Machine-learning estimates, not calculations

surrogate r2SCAN+rVV10 gives R-3m Bi(0001) on P63/mmc Al5C3N(0001) (remark: this method failed a lab check: work of separation) an interface separation energy of 0.4 J m⁻².
surrogate r2SCAN+rVV10 gives pyroxene-type BiGaO3(100) grown on SiO2(110) (I-42d) an interface separation energy of 2.2 J m⁻².
surrogate r2SCAN+rVV10 predicts that Pmmn Ag3Sn(100) on I-4 Ti3Ge(110) has an interface separation energy of 2.2 J m⁻².
surrogate r2SCAN+rVV10 predicts that hexagonal Ti2InN(0001) grown on B2 HoRh(110) has an interface separation energy of 3.5 J m⁻².
surrogate r2SCAN+rVV10 gives Im-3m Li(111) on Fm-3m LiCl(100) (remark: this method failed a lab check: work of separation) an interface separation energy of 0.3 J m⁻².
surrogate r2SCAN+rVV10 gives tetragonal CoSn2(100) grown on rhombohedral Ti5Al2C3(0001) an interface separation energy of 3 J m⁻².
surrogate r2SCAN+rVV10 gives trigonal HfTe2(0001) grown on body-centered tetragonal In(101) an interface separation energy of 0.5 J m⁻².
surrogate r2SCAN+rVV10 gives bcc K(100) grown on tetragonal Ti2N(110) an interface separation energy of 0.9 J m⁻².